compound & symmetry & case & method & remark & E$_{form}$ (E$_{F}$ at midgap) [eV] \\
\hline
BaMg$_{2}$As$_{2}$ & P-1, No. 2 & O$_\text{As}$, growth conditions most conducive to defect formation & ML-r2SCAN+rVV10 with HSE06 band edges & further charges may be stable & 1.60 \\